Mn₂Ni₃Si (P-3m1, No. 164) by ML-DFT-r2SCAN → ρ × λ (best axis) 10 ×10⁻¹⁶ Ω m²